According to ML-HSE06 + SOC, Al₀.₆₈₇₅Ga₀.₃₁₂₅As₀.₄₃₇₅P₀.₁₈₇₅Sb₀.₃₇₅/SiGe (46.875% Ge), coherently strained to (110)-oriented GaAs (remark: this method failed a lab check) has a hole barrier from the first layer into the second of -0.07 eV.
According to ML-r²SCAN, Sc in hcp Co at 600 K has a free energy of segregation to grain boundaries of -0.70 eV.
According to ML-r2SCAN+rVV10, CdMg₅S₆ (space group P31m) has an estimated band gap of 3.31 eV.
According to ML-r2SCAN+rVV10, Br₆CdMg₂ (space group P3̄1m) has an estimated band gap of 3.95 eV.
According to an ML model of a learned potential, amorphous Y52Si48 oxide has a density of 3.93 g/cm³.
At the ML-r2SCAN+rVV10 level, Mg2CdZn2Se5 (space group C2) shows a hole mass of 0.95 m_e.
According to ML-r²SCAN, Ba3Rh on amorphous Al2O3 (remark: a learned potential made the glass) has a unrelaxed work of separation of 2.09 J/m².
At the ML-r²SCAN level, Mn₄TaTi(110) surface (space group F4̄3m) shows a surface energy of 2.42 J/m2.
At the ML-r2SCAN+rVV10 with HSE06 band edges level, the single-layer MoTe₂/ZrN(100) interface (remark: this method failed a lab check) shows an electron barrier of 0.40 eV.
At the ML-r²SCAN level, iridium containing dissolved platinum at 850 kelvin shows a free energy of segregation to grain boundaries of -0.31 eV.
At the ML-HSE level, a vacant P site in BaBeGe₂P₆Sn₂Zn (space group I4̄) (remark: further charges may be stable) shows a transition level above valence band (+1/0) of 0.29 eV.
At the ML-r2SCAN+rVV10 with HSE06 band edges level, a film of fcc Cu(110) on chalcopyrite AgGaTe₂(101) (remark: this method failed a lab check) shows an electron barrier of 0.51 eV.